Estimates for ideal, clean interfaces

Formula; Theory; Remark; Work of separation [J/m²]
MnSe(100) covered by In(001); surrogate r²SCAN+rVV10; this method failed a lab check: work of separation; 0.66
cubic La(100) covered by PdCoO₂(0001); surrogate r²SCAN+rVV10; -; 5.39
HfO₂(010) (Pbca) covered by LuPd(110); surrogate r²SCAN+rVV10; this method failed a lab check: work of separation; 1.95
P63/mcm Nb5N6(0001) on P63/mmc Nb4AlC3(0001); surrogate r²SCAN+rVV10; -; 2.25